Note: every value here is a machine-learned estimate of the named method's result; none was calculated or measured. Some random noise has been added.

Next is silicon containing O substituting for Si and a single Cu atom replacing Si as nearest neighbours (remark: all defects neutral), where estimated HSE06 puts the pairwise binding energy at 1.4 eV.
For the defect binding energy (pair and separate parts all uncharged, positive means bound) of the Cd-on-Ge substitution and substitutional Au on the Si site in adjacent positions in the SiGe, ordered as zinc blende (the real alloy is random) lattice, estimated HSE06 yields 1.00 eV.
For reference, the estimated HSE06 sequential binding energy (energy with which the preformed neutral cluster holds one further neutral interstitial) for a single S3V defect in silicon after capturing the S interstitial is 2.8 eV.
Evaluating the neutral binding energy (referenced to the two isolated neutral defects, positive if pairing is favoured) for the Zr-on-Ge substitution next to an extra C atom between lattice sites in SiGe, ordered as zinc blende (the real alloy is random) with estimated HSE06 gives about 2.31 eV.
Going by estimated HSE06, the pair binding strength (energy by which the neutral pair lies below its separate neutral constituents) for the first-neighbour pair formed by one Zr atom in place of a host Si atom and a vacancy in silicon should be 3.3 eV.
[estimated HSE06] The binding energy (cost of moving the two defects far apart, all species neutral) for the first-neighbour pair formed by Re substituting for Si and Ga on the Si sublattice in Si (Fd-3m) is 0.0 eV.
For the defect-defect binding energy for the first-neighbour pair formed by an extra Cl atom between lattice sites and an extra Cl atom between lattice sites in Ge (Fd-3m) (remark: all defects neutral), the estimated HSE06 value is 0.2 eV.
For Si containing an extra Ti atom between lattice sites attached to a vacancy decorated with two Te on adjacent substitutional sites (remark: all defects neutral), the stepwise interstitial binding energy expected from estimated HSE06 is 2.1 eV.
For the defect-pair binding energy (all species neutral, positive for attraction) for the Re_Si substitutional defect next to Be at a site normally held by Si in Si, the estimated HSE06 value is about 0.6 eV.
Modelling the nearest-neighbour configuration of a single Cr interstitial and La at a site normally held by Ge in SiGe (F-43m) with estimated HSE06, one finds that the binding energy (cost of moving the two defects far apart, all species neutral) is 2.2 eV.
The estimated HSE06 prediction for the association energy (energy released on pairing, with all species neutral) of the 1NN complex of one Cu atom in an interstitial position with a single P atom replacing Si in SiGe (F-43m) is about 0.5 eV.
